Estimates for ideal, clean interfaces

1. Cmcm Zr3AlN(001)/P-3m1 Ta2C(10-10): ML-estimated r2SCAN+rVV10 work of separation 4.62 J/m²
2. Pm-3m CuAu3(110)/Pnma La2TiO5(100): ML-estimated r2SCAN+rVV10 (remark: this method failed a lab check: work of separation) work of separation 1.42 J/m²
3. I4/m Ti5Se4(110) on P63/mmc NiAs(10-11): ML-estimated r2SCAN+rVV10 work of separation 1.49 J/m²
4. I4/mcm CuAl2(211) on Fm-3m Pb(110): ML-estimated r2SCAN+rVV10 work of separation 1.34 J/m²
5. P-31m Ta2N(0001)/P6_3/mmc Re(0001): ML-estimated r2SCAN+rVV10 work of separation 6.04 J/m²
6. Fm-3m Th(111)/Fm-3m Na2S(110): ML-estimated r2SCAN+rVV10 (remark: this method failed a lab check: work of separation) work of separation 0.79 J/m²
7. P-3m1 ZrTe2(0001)/R-3m Y2C(0001): ML-estimated r2SCAN+rVV10 work of separation 1.84 J/m²
8. P4/nmm CuMnAs(001) on P63/mmc AuSn(0001): ML-estimated r2SCAN+rVV10 work of separation 2.47 J/m²
9. Pbam Ru5Si3(010)/Fd-3m Ge(100): ML-estimated r2SCAN+rVV10 (remark: this method failed a lab check: work of separation) work of separation 3.41 J/m²
10. Ibam SiS2(010)/I4/mmm Ca2ZnN2(001): ML-estimated r2SCAN+rVV10 work of separation 0.29 J/m²
11. Pt3Sn(111)/zircon-type ScPO4(100): ML-estimated r2SCAN+rVV10 (remark: this method failed a lab check: a work of adhesion's change between two substrates) work of separation 0.54 J/m²
12. I4/mmm TiAl3(101)/I-42d AgGaTe2(110): ML-estimated r2SCAN+rVV10 (remark: this method failed a lab check: work of separation) work of separation 1.87 J/m²
13. Fm-3m Ag(111)/I-42d CuAlSe2(101): ML-estimated r2SCAN+rVV10 (remark: this method failed a lab check: work of separation) work of separation 0.9 J/m²
14. R-3 BiI3(0001)/R-3m Bi2Te3(0001): ML-estimated r2SCAN+rVV10 work of separation 0.24 J/m²
15. Cmcm HfGe2(010)/Cmc2_1 Bi2GeO5(100): ML-estimated r2SCAN+rVV10 (remark: this method failed a lab check: work of separation) work of separation 2.73 J/m²
16. P6_3/mmc K3P(10-10)/P6_3/mmc InGaO3(0001): ML-estimated r2SCAN+rVV10 work of separation 1.55 J/m²